Output of a DFT surrogate for materials that may not exist

| Formula | Method | Remark | Schottky barrier to the conduction band [eV] |
|---|---|---|---|
| fcc Au(111)/rhombohedral YOF(0001) contact | ML-r²SCAN+rVV10 with HSE06 band edges | this method failed a lab check | 4.0 |
| rhombohedral Zr3O(0001)/rhombohedral Th3N4(0001) contact | ML-r²SCAN+rVV10 with HSE06 band edges | this method failed a lab check | 0.5 |
| cubic HfW2(100)/cubic Cs2TeCl6(111) contact | ML-r²SCAN+rVV10 with HSE06 band edges | this method failed a lab check | 0.7 |
| Pm-3m Sc3InN(111) on I-42d CuInS2(101) | ML-r²SCAN+rVV10 with HSE06 band edges | this method failed a lab check | 0.2 |